Estimates, from a fitted model

# ML-estimated shear modulus [GPa]; ML-estimated average volume per atom [Å³/atom]; ML-estimated indentation hardness [GPa]; ML-estimated Debye temperature [K]
Ti2AlC0.34O0.66: 104 13.20 5.5 630
CoMo2Ir: 133 13.95 6.0 401
Ba2CuSbBrO7: 31.5 16.09 4.70 291
Er4Ti(TeS)4: 25.1 26.1 2.34 211
In0.25Al0.75Te: 14.8 30.4 1.06 182
CoCrCu: 80 11.72 2.89 441
V2Pb3TeO9: 23.5 15.20 2.73 242
BaFe(SiO3)2: 40.7 13.35 7.2 432
Ho2Zr2O7: 92 13.05 12.6 516
Cu3Ga2(GeS4)3 (space group Ia-3d): 29.6 19.80 4.23 319
PbTiS3: 21.5 21.9 1.34 220
Al0.8Co6.31Cu0.01W0.88 (space group Pm-3m): 99 11.58 4.40 456
HfHo2Zr5O15: 91 12.30 11.5 513
La9YIr3: 16.6 31.2 2.01 153
Al8Pt: 51 16.11 4.20 416
B2Fe2Sc: 104 10.50 11.0 626
Pd0.75Ni0.25: 59 13.90 1.41 311
elemental fluorine: 3.52 15.15 0.52 157
Cd2Ge: 25.9 22.7 2.08 231
Ni0.2Si3W4.8: 131 14.15 14.4 424
PbLa2BeO5: 53 14.17 5.9 335
Fe23C6: 68 10.10 9.6 400
CsBr2: 4.13 41.7 0.365 99.5
LiNiF3: 45.2 10.00 2.50 522